Approximate values from a learned model for possibly hypothetical materials (not calculations):

RbNb2Se4 (Pnnm) / ML-r2SCAN+rVV10 / bulk modulus: 45 GPa